Estimates, from a fitted model

For each compound: ML-estimated band gap [electron volts]; ML-estimated high-frequency permittivity
Ta₀.₆₁Mo₀.₃₉O₂: 0.67 7.4
BaAg₂SnO₄: 2.10 4.32
Pb₀.₁Hg₀.₉I₂: 2.44 5.8
Rh₄Se₃O₄ [Amm2, orthorhombic]: 0.67 14.5
Pb₀.₈₆Ge₀.₁₄Se [Fm3̄m, cubic]: 0.21 21.9
AgGa₃As₁.₅P₀.₅Se₂: 1.35 8.8
Ga₄Bi₂Se₉: 1.40 9.0
Pb₀.₉₉Ca₀.₀₁S: 0.42 17.6
Sr₂Ti₀.₉₅Ge₀.₀₅O₄: 3.41 4.45
La2MnNiS6: 0.79 9.7
Sr₄AlSbO₈: 4.39 3.47
Cd₂YVO₆: 3.09 4.13
B₀.₃₉Ga₀.₆₁P: 2.10 9.3
Zr2As2O9: 5.38 3.38
Ge₀.₂Te₀.₆₃Sn₀.₃₇Se₀.₈: 0.99 13.0
K₃Mg₂Cd₄As₂P₃: 1.15 8.3
Nd₂O₂.₉₅S₀.₀₅: 4.72 4.21
Os0.92S2I0.08: 1.56 14.1
Rb₀.₅Cs₁.₅VAgS₄: 1.76 4.44
KAg0.9Li2.1Se2: 2.59 4.49
Nd₅Pt₂O₁₂ [C2/m, monoclinic]: 2.11 4.99
SbP2N3SBr10 [Pnma]: 2.33 4.36
Co₀.₂V₀.₈S₂ [Pa3̄, cubic]: 0.57 13.5
CeSbTe₃: 0.41 18.7